# Learned estimates of DFT results for possibly hypothetical materials (not first-principles results)

[ML-r2SCAN+SOC] Y3Mg2Sb3O14 in R-3m: valence spin splitting = 0.00 meV
[ML-r2SCAN+SOC] Ag2Al2ZrO6 in No. 12: valence spin splitting = 0.00 meV
[ML-r2SCAN+SOC] Ba2SnSe2S2 in No. 11: valence spin splitting = 0.00 meV
[ML-r2SCAN+SOC] CsRbPbCl4 in No. 107: valence spin splitting = 0.26 meV